A fitted model's guesses for materials that may not exist (not simulated directly):

ML-r2SCAN gives orthorhombic YV₈CrGaPt in Fmmm (remark: without LO-TO splitting) a maximum zone-center phonon frequency (no LO-TO splitting) of 355 cm^-1.

ML-r2SCAN with HSE06's shift predicts that non-crystalline Si₀.₃₉P₀.₃₃Ti₀.₂₈O₂.₁₆₅ (remark: a learned potential made the glass; this method failed a lab check) has a predicted Tauc gap energy E_T of 4.4 eV.

ML-r2SCAN gives amorphous ZrO₂ with an Ir₃Zr overlayer, with 2 interfacial O atoms per nm² (remark: a learned potential made the glass; this method failed a lab check) a gate electrode EWF of 4.4 eV.

ML-HSE06 predicts that orthorhombic CuMgPu₂O₈ in Cmmm has a predicted band gap of 1.8 eV.

ML-r2SCAN+rVV10 predicts that amorphous Ba47Hf35Ta18 oxide (remark: a learned potential made the glass) has an elastic modulus (E) of 64 GPa.

ML-r2SCAN gives the (101) surface of LaCuGa2 in I4/m a work function of 3.2 eV.

ML-r2SCAN gives La6Bi23Au in Fm-3m an ω_p of 3.5 eV.

ML-r2SCAN gives the (2-1-16) surface of Al2Te5Ir2Pd2 in R3 a work function of 4.7 eV.

an ML model of a dielectric-dependent hybrid + spin-orbit coupling gives the interface of PbZr₀.₂₅Ti₀.₇₅O₃ with KNbO₃, pseudomorphic on Ba₀.₅Pb₀.₅Hf₀.₂₅Sn₀.₇₅O₃(001) (remark: this method failed a lab check) a valence band step from KNbO₃ to PbZr₀.₂₅Ti₀.₇₅O₃ of 0.5 eV.

an ML model of the study of a defect (r2SCAN+rVV10, against HSE06's band edges) gives Cuᵢ in monoclinic SiTeS in P2₁/c (remark: further charges may be stable) a mid-gap defect formation energy in the most favourable chemical-potential limit of 0.9 eV.

ML-r2SCAN+rVV10 predicts that triclinic CsAl₆Cd₃Sb₁₀P in P1̄ has an average lattice thermal conductivity κ_L at room temperature without isotope scattering (Boltzmann transport equation, r2SCAN) of 2.0 W/mK.

ML-HSE06 + spin-orbit coupling gives the interface of MgS₀.₄₃₇₅Se₀.₄₃₇₅Te₀.₁₂₅ with GaP, pseudomorphic on GaAs(001) (remark: this method failed a lab check) a conduction band step from MgS₀.₄₃₇₅Se₀.₄₃₇₅Te₀.₁₂₅ to GaP of -0.4 eV.

ML-r2SCAN+rVV10 predicts that Sr2HgP2 in Ibam (remark: without LO-TO splitting) has a maximum zone-center phonon frequency (no LO-TO splitting) of 274 cm^-1.

ML-r2SCAN+rVV10 predicts that AgCuIn2S4 in I-42m has a ΔH_f of -0.6 eV atom⁻¹.

ML-r2SCAN+rVV10 gives monoclinic Fe₃SiP₃H₁₈C₂Br₉ in Pc a CBM effective mass of 25 m₀.

ML-r2SCAN gives orthorhombic LaY₂Mg in Amm2 a ΔH_f of 0.0 eV atom⁻¹.